monoclinic Ba5SeO4 in C2/m, monoclinic was studied in ML-r2SCAN+rVV10, where its electron effective mass m* equals 0.56 m₀. Within ML-r2SCAN+rVV10, tetragonal BaAg2Pa2S7 in I4/mmm, tetragonal is found to have an electron effective mass m* of 6.3 m₀. Al4As3PO12 in P-1 was studied in ML-r²SCAN, where its electron effective mass m* equals 1.42 m₀. Within ML-r2SCAN+rVV10, GdPoBr in P4/nmm is found to have an electron effective mass m* of 0.59 m₀. Within ML-r2SCAN+rVV10, trigonal Cs3AcSb2O6 in P-3m1, trigonal is found to have an electron effective mass m* of 1.16 m₀. Se8H7AlF3Na in P1 was studied in ML-r2SCAN+rVV10, where its electron effective mass m* equals 1.01 m₀. Within ML-r²SCAN, monoclinic Na3AgGe2O6 in C2/m, monoclinic is found to have an electron effective mass m* of 0.36 m₀. Within ML-r2SCAN+rVV10, monoclinic BaSnV2O7 in Pc, monoclinic is found to have an electron effective mass m* of 7.4 m₀. tetragonal CsTl(SH)2 in I4/m, tetragonal was studied in ML-r2SCAN+rVV10, where its electron effective mass m* equals 0.40 m₀. orthorhombic Li4Fe3Ge2Te8S in Pnma, orthorhombic was studied in ML-r2SCAN+rVV10, where its electron effective mass m* equals 2.31 m₀. Within ML-r2SCAN+rVV10, tetragonal C8H24Cl4N2Pd in P42/mnm, tetragonal is found to have an electron effective mass m* of 4.2 m₀. orthorhombic Sr2BiScO5 in Cmc21, orthorhombic was studied in ML-r2SCAN+U, where its electron effective mass m* equals 0.85 m₀. tetragonal FrIBr in I4/mmm, tetragonal was studied in ML-r2SCAN+rVV10, where its electron effective mass m* equals 1.09 m₀. trigonal LiAgPuBr6 in P-31c, trigonal was studied in ML-r2SCAN+rVV10, where its electron effective mass m* equals 15.9 m₀. tetragonal Ag5Al3F14 in P4/mnc, tetragonal was studied in ML-r²SCAN, where its electron effective mass m* equals 0.57 m₀. rhombohedral Na2PaAsO6 in R-3, rhombohedral was studied in ML-r²SCAN, where its electron effective mass m* equals 13.7 m₀. beta-lead(II) orthovanadate was studied in ML-r²SCAN, where its electron effective mass m* equals 3.0 m₀. rhombohedral Sc3Mn2Ge12Bi9Se32 in R-3, rhombohedral was studied in ML-r2SCAN+rVV10, where its electron effective mass m* equals 0.74 m₀. orthorhombic LiSn2O3(OH)3 in Pmn21, orthorhombic was studied in ML-r2SCAN+rVV10, where its electron effective mass m* equals 0.38 m₀. Within ML-r²SCAN, monoclinic TlNaPdF6 in C2, monoclinic is found to have an electron effective mass m* of 3.4 m₀. Within ML-r²SCAN, tetragonal LiAg2VO4 in I41/acd, tetragonal is found to have an electron effective mass m* of 1.39 m₀. Within ML-r2SCAN+rVV10, triclinic Fr3Sr4Se2Br7 in P-1, triclinic is found to have an electron effective mass m* of 0.38 m₀. orthorhombic CaMgSnS4 in Pnma, orthorhombic was studied in ML-r2SCAN+rVV10, where its electron effective mass m* equals 0.67 m₀. Within ML-r²SCAN, monoclinic ordered Ag10Ge3Se4.5S2.5 in P21, monoclinic is found to have an electron effective mass m* of 0.34 m₀.